A fitted model's guesses for materials that may not exist

| formula | symmetry | system | method | remark | result |
|---|---|---|---|---|---|
| Li4CN | C2/m | (100) surface | ML-DFT-r2SCAN | - | work function φ 2.81 eV |
| double-layer Nb2SnTe4 | - | - | ML-r²SCAN+rVV10 | this method failed a lab check | work of separation 0.341 J m-2 |
| Y27CuB53 | P-6m2, No. 187 | - | ML-DFT-r2SCAN | - | modulus of rigidity (G) 132 GPa |
| amorphous Al46Ni37Bi17 oxynitride with 23% N | - | - | ML-r²SCAN+rVV10 | a learned potential made the glass | modulus of elasticity 110 GPa |
| amorphous Si59Sr36Al5 oxynitride with 59% N | - | - | ML-DFT-r2SCAN | a learned potential made the glass | zero-frequency dielectric constant 10.6 |
| Fe4Ta2O9 | P321 | (0001) surface | ML-r²SCAN+U | - | γ_surf 0.80 J m-2 |
| non-crystalline La2O3–Al2O3–SiO2 (41.2 mol% La2O3, 26.9 mol% Al2O3, 31.9 mol% SiO2) | - | - | an ML model of a learned potential | - | density (d) 4.70 g/cc |
| TiN(001) on RuB2(110) (ruthenium diboride structure) | - | - | ML-r²SCAN+rVV10 | this method failed a lab check | work of separation 2.12 J m-2 |
| film of YAg on 6H-SiC(0001) | - | - | ML-DFT-r2SCAN | - | specific interface energy γi 1.30 J m-2 |
| Ba2Rh3Sn5 | P6/mmm | - | ML-DFT-r2SCAN | - | estimated band gap Eg 0.00 eV |
| Mg3N2 | Ia-3 | Cu on Mg's site, in the growth that favours it most | ML-r²SCAN with HSE06 band edges | further charges may be stable | formation energy with the Fermi level at midgap 2.38 eV |
| body-centered cubic Ta | - | dilute Mo impurity | ML-DFT-r2SCAN | - | solution energy relative to the elemental solute -0.34 eV |